Surrogate-model predictions (not first-principles results):

ML-r2SCAN meta-GGA run on trigonal Mn2Sb2Te3S [#143] finished: electronic part of the relative permittivity (εel) = 17
ML-HSE06 hybrid DFT run on orthorhombic BaSr3Zr4O12 [#20] finished: electronic part of the relative permittivity (εel) = 4.0
ML-PBEsol+U run on cubic NaSn2(PO4)3 [#216] finished: electronic part of the relative permittivity (εel) = 2.7
ML-HSE06 hybrid DFT run on monoclinic NaAl2Cd6Sn3AuO16 [#14] finished: electronic part of the relative permittivity (εel) = 4.1
ML-r2SCAN+U and HSE06 run on trigonal Cr15Mn4O24 [#164] finished: electronic part of the relative permittivity (εel) = 4.9
ML-r2SCAN and r2SCAN+rVV10 run on monoclinic LaHoS3 [#11] finished: electronic part of the relative permittivity (εel) = 6.6
ML-HSE06 hybrid DFT run on monoclinic K2Rh2GeO6 [#12] finished: electronic part of the relative permittivity (εel) = 4.0
ML-r2SCAN meta-GGA run on triclinic K3NaNb4O12 [#1] finished: electronic dielectric permittivity εel (r2SCAN meta-GGA) = 4.8